AcO2 (Pa-3) by ML-r2SCAN -> static dielectric constant κ 15.4
lanthanum gallium oxide (I4/mcm) by ML-HSE06 -> electronic dielectric constant 4.39